Estimated by a model fitted to DFT

Within ML-estimated HSE06, the La$_{i}$–Ge$_{Al}$ center in rhombohedral perovskite lanthanum aluminum oxide (remark: shallow levels aren't counted) is found to have a transition level above valence band (+2/+1) of 4.67 eV.